ML-HSE06 gives YAu5Zn (Amm2, no. 38) an estimated bandgap of 0.0 eV. ML-r2SCAN predicts that HfMo4WAs6 (P3m1) has an estimated bandgap of 0.0 eV. ML-r2SCAN with HSE06 band edges predicts that interstitial Bi in AgBiTe2 (R-3m) (remark: further charges may be stable) has a (+/0) donor level above the valence band of 0.5 eV. ML-r2SCAN+rVV10 with HSE06 band edges gives single-layer BiOCl supported on Mo(111) (remark: this method failed a lab check) an electron barrier height of -0.6 eV. ML-r2SCAN predicts that a neutral O vacancy (V_O) in RaSrHfSnO6 (F-43m, no. 216) (oxygen chemical potential at its upper limit) has a formation energy E_f of 5.2 eV. ML-r2SCAN gives Na4CdSbP (R3m, no. 160) a formation energy of -0.5 eV per atom. ML-HSE06 predicts that the (110) surface of Al2TiSe5 (Cmc21) (from the bulk band edges) has an ionization potential (IP) of 6.0 eV. ML-r2SCAN+rVV10 with HSE06 band edges predicts that P-3m1 SnS2(0001) on R-3m Ca2Pt3O8(0001), fit 2 has a barrier height for holes going from SnS2 to Ca2Pt3O8 of -1.0 eV. ML-r2SCAN+rVV10 predicts that single-layer ZrS3 supported on Cu(110) has a work per unit area to rigidly separate the interface of 2.0 J/m2. ML-r2SCAN+U and HSE06 predicts that La3TiO6 (P-1, no. 2) has an ε_inf of 4.1. ML-r2SCAN predicts that ordered GeTe0.75S0.25 (P-43m, no. 215) has a high-frequency dielectric constant ε_∞ (r2SCAN) of 27. ML-HSE06 predicts that F on O's site in TeO2 (Pbca) (remark: further charges may be stable) has a (+/0) donor level above the valence band of 2.6 eV. an ML model of a dielectric-dependent hybrid + spin-orbit coupling predicts that BaSn0.25Ti0.75O3/BaTiO3 on SrTiO3(001) (remark: this method failed a lab check) has a barrier height for holes going from BaSn0.25Ti0.75O3 to BaTiO3 of -0.4 eV. ML-r2SCAN predicts that V on 3C-SiC(001) has an interfacial energy σ of 1.2 J/m2. ML-r2SCAN with HSE06 band edges gives the interface between PtTe and CdZnTe2(001) (remark: this method failed a lab check) an electron barrier height of 1.0 eV. ML-r2SCAN gives the interface between RhGa and AlN(10-10) an interfacial energy σ of 2.2 J/m2. ML-HSE06 gives RbLi3Lu2O5 (Cmcm, no. 63) (remark: without LO-TO splitting) a highest-frequency Γ mode without LO–TO splitting of 696 cm⁻¹. ML-r2SCAN+rVV10 with HSE06 band edges predicts that Ge at the Si position (Ge_Si) in HgGa2SiAs4 (Pnma, no. 62) (remark: further charges may be stable) has a (0/-) acceptor level above the valence band of 1.3 eV. ML-r2SCAN gives LaIr2GaP (P3m1, no. 156) a shear modulus μ of 48 GPa. ML-HSE06 predicts that Gd7GaW12O48 (R3) (remark: without LO-TO splitting) has a highest-frequency Γ mode without LO–TO splitting of 1049 cm⁻¹. ML-r2SCAN+rVV10 gives Cu(111) grown on Ti2O3(0001) (remark: this method failed a lab check) a work of separation of 2.1 J/m2. ML-r2SCAN predicts that MgAuFe5 (P4/mmm, no. 123) has an estimated bandgap of 0.0 eV. ML-r2SCAN+rVV10 gives bilayer FeC2N2S2 (remark: this method failed a lab check) a work of separation of 0.22 J/m2. ML-r2SCAN predicts that a neutral Sc vacancy (V_Sc) in GdSc3O6 (Pc, no. 7) (scandium chemical potential at its upper limit) has a formation energy E_f of 12.9 eV. ML-r2SCAN+rVV10 with HSE06 band edges predicts that I41/amd In2S3(001) on P-3m1 SrMg2Bi2(10-11) has a barrier height for holes going from In2S3 to SrMg2Bi2 of -2.3 eV. ML-r2SCAN with HSE06's shift gives amorphous As44Te56 (remark: a learned potential made the glass; this method failed a lab check) an estimated Tauc gap of 0.7 eV. ML-HSE06 gives BaW2O6(TeO3) (Pnma) an estimated bandgap of 4.3 eV. ML-r2SCAN predicts that the H impurity in Ni at T = 700 K has a grain boundary segregation free energy of -0.3 eV. ML-r2SCAN with HSE06 band edges predicts that Sn at the In position (Sn_In) in Cu2InVS4 (I-4, no. 82) (remark: further charges may be stable) has a (+/0) donor level above the valence band of 0.9 eV. ML-RPBE predicts that the (310) face of CrPd6Au2 (P42/mnm, no. 136) has a RPBE adsorption energy of H of -0.4 eV. ML-r2SCAN+rVV10 gives ZnIn2Te4(100) grown on Sr2Nb2O7(010) (remark: this method failed a lab check) a work of separation of 0.2 J/m2. ML-r2SCAN gives the (101) face of Ga5Rh4Pt (P4/mmm, no. 123) a vacuum work function of 4.7 eV.